Surrogate-model predictions

{"compound": "wurtzite ZnO", "system": "Ge on the Zn site paired with a Zn vacancy [0]", "method": "surrogate r2SCAN", "migration barrier [eV]": 1.69}
{"compound": "Al2O3", "system": "+1 state of the Bi interstitial, θ-phase", "method": "ML-estimated HSE06", "migration energy [eV]": 0.93}
{"compound": "C54 TiSi2", "system": "Mg_Si + V_Si complex", "method": "surrogate r2SCAN", "hopping barrier for long-range diffusion [eV]": 1.34}
{"compound": "Cu2O", "space_group": "Pn-3m", "system": "Au migration by the interstitial mechanism, cuprite, charge +1", "method": "ML-predicted HSE06", "migration enthalpy [eV]": 0.6}
{"compound": "4H-SiC", "system": "Bi_C bound to a nearest-neighbour C vacancy carrying total charge -1", "method": "ML-predicted r2SCAN", "migration barrier [eV]": 4.89}
{"compound": "BAs", "space_group": "F-43m", "system": "Zr on the B site paired with a B vacancy in charge state -4, zinc-blende", "method": "estimated HSE06", "diffusion barrier [eV]": 3.88}
{"compound": "tetragonal ZrO2", "system": "Cl_O with a neighbouring V_O in charge state +3", "method": "ML-predicted r2SCAN", "activation energy for migration [eV]": 1.33}
{"compound": "ZnSe", "space_group": "F-43m", "system": "diffusing Sc interstitials, q = +3, zinc-blende", "method": "estimated HSE06", "migration barrier [eV]": 1.36}